Surrogate-model predictions

silicon, nearest-neighbour pair of substitutional Co on the Si site and one N atom in place of a host Si atom; ML-predicted HSE06; binding energy, neutral complex from neutral partners: 1.51 eV
zinc-blende BAs, Be occupying one B site in the first coordination shell of a single S atom replacing As; estimated HSE06; binding energy (positive if they attract) (between neutral defects): 2.99 eV
hexagonal La2O3, C_La-Sr_La pair; ML-HSE06; binding energy of the +2 complex: 0.9 eV
ZrSiO4 (I41/amd), nearest-neighbour configuration of Ca substituting for Si and an extra C atom between lattice sites; ML-predicted HSE06; neutral binding energy: 5.38 eV
polar orthorhombic HfO2 (Pca21), Ta_Hf substitution paired with an extra, interstitial Li atom; estimated HSE06; binding energy for all-neutral constituents: 0.98 eV
germanium, K on Ge's site next to Sb on Ge's site; estimated HSE06; pair binding energy at total charge -1: 0.88 eV
zinc-blende GaAs, complex of O replacing an As atom and interstitial Cu; surrogate HSE06; binding energy of the +2 complex: -0.02 eV
wurtzite BeO, Ca substituting for Be paired with Si in place of one Be atom; ML-HSE06; binding energy (positive if they attract) (between neutral defects): 0.52 eV
bixbyite In2O3, Li_In-O_i pair; ML-estimated HSE06; reaction energy gain for Li_In(0) + O_i(+1) → Li_In–O_i(+1): 2.18 eV
wurtzite AlN (P63mc), interstitial H atom with substitutional As on the N site as its nearest neighbour; ML-estimated HSE06; binding energy (positive if they attract) (As_N(+2) + H_i(+1) → As_N–H_i(+3)): -0.54 eV
4H-SiC, Sc on the Si sublattice adjacent to an extra N atom between lattice sites; estimated HSE06; complex binding energy with E_F at the valence band's top: 1.35 eV
β-Si3N4, Be_Si-Zn_Si complex; ML-HSE06; binding energy (positive if they attract) (Be_Si(0) + Zn_Si(0) → Be_Si–Zn_Si(0)): 0.93 eV
quartz (SiO2) (P3221), nearest-neighbor pair of P at an O site and a C_Si substitution; surrogate HSE06; binding energy with pair and constituents neutral: 2.15 eV
wurtzite GaN (P63mc), nearest-neighbor pair of Se replacing a N atom and substitutional Ag on the Ga sublattice; estimated HSE06; pair binding energy for a Fermi level at the conduction band's bottom: 1.38 eV
HfSiO4 (I41/amd), Ga on Si's site next to interstitial vanadium (V, which isn't a vacancy); ML-HSE06; binding energy E$_b$ ((Ga$_{Si}$-vanadium$_{i}$) (q = -3) formed from Ga$_{Si}$ (q = -1) + vanadium$_{i}$ (q = -2), positive if bound): -0.13 eV
beta-Ga2O3, Nb_Ga-W_Ga pair; estimated HSE06; fixed-charge binding energy (q = +2): -0.25 eV
InGaZnO4 (P2/m), complex of Ge substituting for Ga and Ti substituting for Ga, an ordered alloy; ML-predicted HSE06; binding energy (positive if they attract) (Fermi level at the conduction band's bottom): -0.29 eV
rutile SnO2, complex of yttrium substituting for tin and a nitrogen atom at an interstitial site; ML-estimated HSE06; binding energy (positive if they attract) (Y_Sn(0) + N_i(+2) → Y_Sn–N_i(+2)): 1.61 eV
theta-Al2O3, tin at an aluminum site paired with a chlorine interstitial; estimated HSE06; neutral complex dissociation energy: 2.3 eV
zinc-blende InP, Ga on P's site next to Sc on In's site; ML-predicted HSE06; E_B (neutral): 0.23 eV
monoclinic ZrO2 (P21/c), first-neighbour pair formed by the K_i defect and Sr occupying one Zr site; ML-estimated HSE06; binding energy (positive if they attract) (Sr_Zr(-2) + K_i(+1) → Sr_Zr–K_i(-1)): 0.65 eV
HfZrO4 (Pc), single As atom replacing Zr directly beside one Ti atom in place of a host Hf atom, an ordered alloy; ML-HSE06; fixed-charge binding energy for As_Zr(-3) + Ti_Hf(-1) → As_Zr–Ti_Hf(-4): -0.05 eV
quartz-type GeO2, first-neighbour pair formed by Sn occupying one Ge site and a vacant Ge site; surrogate HSE06; Fermi-level-dependent binding energy at the conduction band's bottom: 0.58 eV
bulk 2H-MoS2, vacancy of Mo next to interstitial Fe; estimated HSE06; neutral-state association energy: 3.51 eV